Estimates, from a fitted model

For each compound: ML-estimated bulk modulus [GPa]; ML-estimated energy of formation [eV/atom]; ML-estimated indentation hardness [GPa]
NZnAs = 86 -0.12 6.2
Ca0.05Fe2.95Se4 = 31.5 -0.38 1.70
KRu2O6 = 81 -1.15 5.6
Ti4SnN4 = 184 -1.49 9.6
CdC2 = 77 0.65 5.2
Mg7Ti5O17 = 157 -3.24 9.6
Y0.08Eu0.92 = 12.6 -0.09 0.258
HfAu2 = 167 -0.60 2.21
PbWS4 = 33.9 -0.50 1.30
HgI0.95Cl0.05 = 15.6 -0.32 0.275
Sm3AlCdNi2Au = 78 -0.54 4.62
Al2TeBr = 23.6 -0.66 1.50
Al2Pd3PbS7 = 46.1 -0.76 2.61
Ca3Ir2O7 = 156 -2.15 8.8
Cr4CuO13 = 26.7 -1.48 3.36
ZrSnO4 = 199 -2.90 10.1